Task: estimate the ML-r²SCAN+rVV10 result for a Pd₃P₂S₈(0001)/SrCN₂(11-20) stack, coincidence cell 3 (remark: this method failed a lab check).
Answer: W_sep 0.2 J/m²

Task: estimate the ML-r²SCAN+U+rVV10 result for Cs2NaWBr6 [Fm-3m].
Answer: hole effective mass 2.4 m_0

Task: estimate the ML-HSE06 + SOC result for AlP/Al0.25Ga0.75As0.125P0.875 on Al0.6875Ga0.3125As(001) (remark: this method failed a lab check).
Answer: valence band offset ΔE_v (positive if lower in Al₀.₂₅Ga₀.₇₅As₀.₁₂₅P₀.₈₇₅) -0.5 eV

Q: What does ML-r²SCAN+rVV10 give for a TaO₂(100)/CuBr(110) stack (remark: this method failed a lab check)?
A: The W_sep is 0.5 J/m².

Q: What does ML-B3LYP give for tetragonal HgCdMg₄Te₄O₂ [I-4m2] (remark: without LO-TO splitting)?
A: The highest-frequency Γ mode without LO–TO splitting is 491 cm⁻¹.

Q: What does ML-r2SCAN give for amorphous Y35Sr33Si32 oxide (remark: a learned potential made the glass)?
A: The E_form is -3.4 eV/atom.

Q: What does ML-r²SCAN+rVV10 give for GeOS [P21/c] (remark: without LO-TO splitting)?
A: The highest-frequency Γ mode without LO–TO splitting is 849 cm⁻¹.

Task: estimate the ML-r2SCAN result for the (310) face of tetragonal In₄La₉C [I4/m].
Answer: vacuum work function 3.0 eV

Task: estimate the ML-HSE06 result for triclinic ScYTl₂Se₄ [P-1].
Answer: estimated band gap 1.5 eV

Task: estimate the ML-r2SCAN result for P-doped Co at 650 K.
Answer: grain boundary segregation free energy -0.9 eV

Q: What does ML-r2SCAN give for a-Ga₂₆.₈Sr₁₆.₅O₅₆.₇ (remark: a learned potential made the glass)?
A: The static relative permittivity is 12.

Q: What does ML-r2SCAN give for orthorhombic LaSi₃O₉ [C222₁]?
A: The compression modulus is 59 GPa.

Task: estimate the ML-r²SCAN with HSE06 band edges result for Y-site Mn in YCuO$_{2}$ [P6$_{3}$/mmc] (remark: further charges may be stable).
Answer: acceptor ionization energy (0/-1) 1.5 eV

Task: estimate the ML-r2SCAN result for a Fe₃Mo gate electrode on amorphous ZrO₂ (remark: a learned potential made the glass).
Answer: work of separation with slabs frozen at the interface geometry 2.6 J/m²

Q: What does ML-r2SCAN give for Zr26MoO54 [Fm-3m]?
A: The CBM effective mass is 3 m_0.

Task: estimate the ML-r2SCAN result for monoclinic Ti₂PbO₅ [C2].
Answer: average lattice thermal conductivity κ_L at room temperature without isotope scattering (Boltzmann transport equation, r2SCAN) 2.0 W m⁻¹ K⁻¹